Learned estimates of DFT results for real and hypothetical materials.

[ML-r2SCAN+rVV10] tetragonal HfOs2 intermetallic in I4_1/amd, No. 141: estimated E_gap = 0.0 eV
[ML-r2SCAN+rVV10] TaAs(101) grown on SiC2N4(100) (remark: this method failed a lab check): interface separation energy = 1.4 J/m2
[an ML model of a dielectric-dependent hybrid + spin-orbit coupling] β-In0.25Ga1.75O3/β-AlIn0.5Ga0.5O3 on β-Al0.25Ga1.75O3(−201) (remark: this method failed a lab check): conduction band offset ΔEc (positive if lower in β-In0.25Ga1.75O3) = 0.3 eV
[ML-DFT (r2SCAN)] Ir(Cr) alloy at 600 K: grain-boundary segregation free energy ΔG_seg = -0.1 eV
[ML-DFT (r2SCAN)] orthorhombic Mg5MnTe5Se(1 1 0) surface in Pmn2_1, No. 31: IP = 5.9 eV
[ML-r2SCAN+U] trigonal CrYTeO6(10-12) surface in P-31c, No. 163: IP = 5.5 eV
[ML-r2SCAN+rVV10] RbIO3(11-20) grown on Ti2O(0001) (remark: this method failed a lab check): interface separation energy = 4.9 J/m2
[ML-r2SCAN+rVV10] monoclinic C15H12ClN3O4 in Cc, No. 9: incompressibility = 14 GPa
[ML-r2SCAN+rVV10] Ag(111) on Ta2C(0001) (anti-CdI2 structure) (remark: this method failed a lab check): work of interfacial separation per unit area = 3.3 J/m2
[ML-r2SCAN with HSE06 band edges] NbO2 in I41/a, Cl on O's site (remark: further charges may be stable): ε(+/0) − Ev = 1.2 eV
[ML-DFT (r2SCAN)] Ta3Mn on a-HfO2 (remark: a learned potential made the glass): ideal work of separation with unrelaxed surfaces = 3.3 J/m2
[ML-r2SCAN+rVV10 with HSE06 band edges] tetragonal Ga2GeTe in I-42d, No. 122, nitrogen incorporated on the tellurium sublattice, under the most favorable growth conditions for the defect (remark: further charges may be stable): formation energy (EF = Eg/2) = 2.0 eV
[an ML model of a learned potential] a-Ge12S66Sb22: ρ_mass = 3.3 g cm⁻³
[ML-DFT (r2SCAN)] tetragonal magnesium sulfide (MgS2) in P4_32_12, No. 96: incompressibility = 58 GPa
[ML-r2SCAN+rVV10] tetragonal SrGeSb2(2 1 3) surface in I-42d, No. 122: specific surface energy = 0.5 J/m2
[ML-r2SCAN+rVV10] monolayer phosphorene in contact with IrTe2: work of separation without relaxation = 0.3 J/m2